Surrogate-model predictions

crystal & symmetry & system & functional & remark & result \\
\hline
monoclinic ordered Hf$_{0.5}$Zr$_{0.5}$O$_2$ & Pc, monoclinic & zinc–hydrogen complex (Zn$_{\mathrm{Zr}}$–H$_{\mathrm{i}}$), atomically ordered alloy & ML-estimated HSE & - & E$_{bind}$ (positive means attraction) for (Zn$_{\mathrm{Zr}}$–H$_{\mathrm{i}}$)[3-] from Zn$_{\mathrm{Zr}}$[2-] + H$_{\mathrm{i}}$[-] 0.08 eV \\
2H-MoS$_2$ & - & manganese–hydrogen complex (Mn$_{\mathrm{Mo}}$–H$_{\mathrm{i}}$) & estimated HSE & - & E$_{bind}$ (positive means attraction) for p-type limit, E$_F$ = E$_v$ -0.24 eV \\
MgO & Fm-3m & Sn on Mg's site next to interstitial Co & surrogate HSE & - & E$_{bind}$ (positive means attraction) for p-type limit, E$_F$ = E$_v$ -2.47 eV \\
zinc blende BAs & - & germanium–vacancy pair moving on the boron sublattice, q = -1 & ML-r²SCAN & - & migration barrier 3.65 eV \\
wurtzite ZnO & P63mc & interstitial Fe next to interstitial Zn & ML-predicted HSE & - & E$_{bind}$ (positive means attraction) for n-type limit, E$_F$ = E$_c$ 0.45 eV \\
quartz (SiO$_2$) & P3$_2$21, trigonal & phosphorus–silicon complex (PO–SiO) & surrogate HSE & - & E$_{bind}$ (positive means attraction) for (P$_{\mathrm{O}}$–Si$_{\mathrm{O}}$)[3-] from P$_{\mathrm{O}}$[-] + Si$_{\mathrm{O}}$[2-] -0.12 eV \\
monoclinic indium gallium zinc oxide InGaZnO$_4$ & P2/m, monoclinic & calcium–lithium complex (CaGa–LiIn), atomically ordered alloy & ML-HSE & shallow levels aren't counted & E(-/2-) - E$_{VBM}$ 1.23 eV \\
α-Al$_2$O$_3$ & - & gallium–sodium complex (GaAl–NaAl) & ML-HSE & - & E$_{bind}$ (positive means attraction) for neutral pair from neutral constituents 0.14 eV \\
bixbyite In2O3 & Ia-3 & Cd on In's site next to interstitial O & ML-HSE & - & E$_{bind}$ (positive means attraction) for (Cd$_{\mathrm{In}}$–O$_{\mathrm{i}}$)[+] from Cd$_{\mathrm{In}}$[0] + O$_{\mathrm{i}}$[+] 1.26 eV \\
Cu2O & Pn-3m & Ag on Cu's site next to Mg on Cu's site & ML-predicted HSE & - & E$_{bind}$ (positive means attraction) for (Ag$_{\mathrm{Cu}}$–Mg$_{\mathrm{Cu}}$)[+] from Ag$_{\mathrm{Cu}}$[0] + Mg$_{\mathrm{Cu}}$[+] 0.26 eV \\
diamond-cubic Ge & - & Mn$_{\mathrm{i}}$ diffusion, q = +1 & ML-estimated r²SCAN & - & migration barrier 0.38 eV \\
zinc-blende SiGe & F-43m & Sb on Si's site next to interstitial Mn, an ordered alloy & ML-predicted HSE & - & E$_{bind}$ (positive means attraction) for (Sb$_{\mathrm{Si}}$–Mn$_{\mathrm{i}}$)[+] from Sb$_{\mathrm{Si}}$[+] + Mn$_{\mathrm{i}}$[0] 0.07 eV \\
bixbyite Sc$_2$O$_3$ & - & Hf$_{\mathrm{i}}$ diffusion, q = 0 & estimated r²SCAN & - & migration barrier 2.06 eV \\
zircon (ZrSiO$_4$) & - & nickel–rhenium complex (NiSi–ReZr) & ML-estimated HSE & - & E$_{bind}$ (positive means attraction) for neutral pair from neutral constituents 3.5 eV \\
hexagonal La$_2$O$_3$ & P$\bar{3}$m1, trigonal & aluminum–calcium complex (AlLa–CaLa) & surrogate HSE & - & E$_{bind}$ (positive means attraction) for neutral pair from neutral constituents 0.32 eV \\
HfO2 & Pca21 & Re on Hf's site next to Sc on Hf's site & surrogate HSE & - & E$_{bind}$ (positive means attraction) for Fermi level at the host's own trapped hole's level 0.01 eV \\
Y3Al5O12 & Ia-3d & Ca migration by the interstitial mechanism, garnet, charge +2 & ML-estimated r²SCAN & - & migration barrier 0.85 eV \\
h-BN & P63/mmc & C on N's site next to Hf on B's site & surrogate HSE & shallow levels aren't counted & E(+/0) - E$_{VBM}$ 0.81 eV \\
3C-GaP & - & iron–hydrogen complex (Fe$_{\mathrm{i}}$–H$_{\mathrm{i}}$) & ML-HSE & shallow levels aren't counted & E(0/-) - E$_{VBM}$ 1.81 eV \\
4H-SiC & - & copper–vacancy pair moving on the carbon sublattice, q = +2 & surrogate HSE & - & migration barrier 4.42 eV \\
α-quartz GeO$_2$ & - & hafnium–tin complex (HfGe–SnGe) & ML-estimated HSE & - & E$_{bind}$ (positive means attraction) for (Hf$_{\mathrm{Ge}}$–Sn$_{\mathrm{Ge}}$)[+] from Hf$_{\mathrm{Ge}}$[+] + Sn$_{\mathrm{Ge}}$[0] 0.18 eV \\
monoclinic ZrO$_2$ & - & molybdenum–silicon complex (MoZr–SiZr) & surrogate HSE & shallow levels aren't counted & E(2+/+) - E$_{VBM}$ 3.01 eV \\
cubic C & Fd$\bar{3}$m, cubic & boron–iron complex (B$_{\mathrm{C}}$–Fe$_{\mathrm{i}}$) & ML-predicted HSE & - & E$_{bind}$ (positive means attraction) for (B$_{\mathrm{C}}$–Fe$_{\mathrm{i}}$)[-] from B$_{\mathrm{C}}$[-] + Fe$_{\mathrm{i}}$[0] 0.36 eV \\
β-Ga$_2$O$_3$ & C2/m, monoclinic & vacancy–chromium complex (Va$_{\mathrm{O}}$–Cr$_{\mathrm{i}}$) & surrogate HSE & - & E$_{bind}$ (positive means attraction) for (Va$_{\mathrm{O}}$–Cr$_{\mathrm{i}}$)[5+] from Va$_{\mathrm{O}}$[2+] + Cr$_{\mathrm{i}}$[3+] -1.51 eV \\